Within ML-PBEsol, a Sc<sub>3</sub>TiV<sub>8</sub>Tc<sub>8</sub>(001) slab in No. 10 is found to have an electron work function of 3.36 eV.
Within ML-r²SCAN, ordered AlSn<sub>0.5</sub>Si<sub>0.5</sub>As<sub>2</sub> in No. 82 (at 300 K) is found to have a lattice thermal conductivity κ<sub>pure</sub> of isotopically pure material of 14.4 W m-1 K-1.
Within ML-r²SCAN+rVV10, amorphous Si51Al38Hf11 oxynitride with 33% N (remark: a learned potential made the glass) is found to have a formation energy E<sub>f</sub> of -2.44 eV per atom.
Within ML-HSE06, an YCoHfN<sub>3</sub>(001) slab in No. 59 (from the bulk band edges) is found to have an ionization potential of 4.10 eV.